Sr4SbPI2 (space group P2/m); ML-r2SCAN+rVV10 shifted to the HSE06 gap; birefringence at 589 nm 0.106
ZnMnIr4Se8 (space group F-43m); ML-r2SCAN and HSE06; magnitude of the piezoelectric charge constant under hydrostatic pressure 0.00 pC/N
Ru6Nb2Ta4C (space group P-3m1); ML-r²SCAN; small-sphere absorption in water over the 700–1350 nm range 3.50 μm²/μm³
FeIrEr2C (space group P4/mmm); ML-r²SCAN; lowest Drude plasma frequency 2.74 eV
SrSbO2Cl (space group Cmcm); ML-r2SCAN + SOC; magnitude of the conduction-band spin splitting 0.0 meV
Ag2Li2GeSe4 (space group I-42m); ML-r²SCAN; highest electromechanical coupling k² in the thickness-shear mode 2.8 %
In3Cr18Ti6Zr2Si10 (space group Pmn2_1); ML-r²SCAN; T_vis of a 10 nm film 18.5 %
Ga4Pt7 (space group P-6m2); ML-r²SCAN; crystal density 16.0 g/cc